Predictions of a model fitted to DFT for possibly hypothetical materials (not first-principles results).

When triclinic MnMoO6Sr2 (P1, #1) (at 300 K) is calculated with ML-r2SCAN+U, the median lifetime (heat carriers) is 3.84 ps.